Surrogate-model predictions

* MgPSe3(0001) (R-3) grown on 6H SiC(0001)A: surrogate r2SCAN+rVV10 work of separation 0.56 J/m²
* CaI2(0001) (P-3m1) grown on GeSe(001) (Pnma): surrogate r2SCAN+rVV10 work of separation 0.16 J/m²
* P6/mmm ScB2(11-20) on Immm Rb2PtS2(001): surrogate r2SCAN+rVV10 (remark: this method failed a lab check: work of separation) work of separation 0.49 J/m²
* ZrSiSe(001) (P4/nmm) grown on Mo2B(101) (I4/mcm): surrogate r2SCAN+rVV10 work of separation 1.88 J/m²
* Imm2 Cu2GeTe3(010) on R-3c TeO3(11-20): surrogate r2SCAN+rVV10 (remark: this method failed a lab check: work of separation) work of separation 1.29 J/m²
* Os(0001) deposited on polar orthorhombic hafnia-structured HfO2(110): surrogate r2SCAN+rVV10 (remark: this method failed a lab check: a work of adhesion's change between two substrates) work of separation 1.93 J/m²
* P21/c MoO2(010) on Fm-3m CaS(100): surrogate r2SCAN+rVV10 (remark: this method failed a lab check: work of separation) work of separation 0.59 J/m²
* Ce(111) deposited on LaOBr(001): surrogate r2SCAN+rVV10 (remark: this method failed a lab check: a work of adhesion's change between two substrates) work of separation 0.67 J/m²
* CaSnO3(010) (Pnma) grown on RbO(001) (Immm): surrogate r2SCAN+rVV10 work of separation 0.5 J/m²
* P6/mmm YGa2(0001) on I4/mcm TiSb2(112): surrogate r2SCAN+rVV10 work of separation 2.27 J/m²
* HfTe2(0001) (P-3m1) grown on NiF2(110) (P42/mnm): surrogate r2SCAN+rVV10 (remark: this method failed a lab check: work of separation) work of separation 0.33 J/m²
* Ti2N(111) (P42/mnm) grown on CdBr2(0001) (P63mc) [4H polytype]: surrogate r2SCAN+rVV10 (remark: this method failed a lab check: work of separation) work of separation 1.42 J/m²